Crystal & Method & Electron barrier [eV] \\
\hline
CuZn(110) coating on ZnO(10−10) (wurtzite structure) & ML-r2SCAN+rVV10 with HSE06 band edges & 0.30 \\
Cd(0001) coating on LaPO$_4$(001) (monazite structure) & ML-r2SCAN+rVV10 with HSE06 band edges & 2.84 \\
CuPd(110) on AlN(11−20) (wurtzite structure) & ML-r2SCAN+rVV10 with HSE06 band edges & 3.30 \\
Sn(100) coating on KCl(001) (rock salt structure) & ML-r2SCAN+rVV10 with HSE06 band edges & 3.16 \\
Ga(010) coating on HfO$_2$(001) (tetragonal zirconia structure) & ML-r2SCAN+rVV10 with HSE06 band edges & 1.64 \\
Co(0001) coating on NaTaO$_3$(001) (orthorhombic perovskite structure) & ML-r2SCAN+rVV10 with HSE06 band edges & 0.28 \\
Ir(111) coating on NaF(110) (rock salt structure) & ML-r2SCAN+rVV10 with HSE06 band edges & 4.27 \\
K(110) coating on SnO2-ended BaSnO$_3$(001) (cubic perovskite structure) & ML-r2SCAN+rVV10 with HSE06 band edges & -0.74 \\
AgMg(110) on La2O3(0001) (A-type sesquioxide structure) & ML-r2SCAN+rVV10 with HSE06 band edges & 1.61 \\
Tl(0001) coating on SrMoO$_4$(112) (scheelite structure) & ML-r2SCAN+rVV10 with HSE06 band edges & 0.81 \\
Ti(0001) on LaInO3(010) (orthorhombic perovskite structure) & ML-r2SCAN+rVV10 with HSE06 band edges & 0.93 \\
Sn(100) coating on YF$_3$(010) (β-YF3 structure) & ML-r2SCAN+rVV10 with HSE06 band edges & 3.74 \\
Cu(111) coating on HfSiO$_4$(101) (zircon structure) & ML-r2SCAN+rVV10 with HSE06 band edges & 3.84 \\
Os(0001) on Y2O3(110) (bixbyite structure) & ML-r2SCAN+rVV10 with HSE06 band edges & 2.54 \\
TiN(001) coating on LaInO$_3$(010) (orthorhombic perovskite structure) & ML-r2SCAN+rVV10 with HSE06 band edges & 1.00 \\
Pt(111) on ZnO(11−20) (wurtzite structure) & ML-r2SCAN+rVV10 with HSE06 band edges & 0.63 \\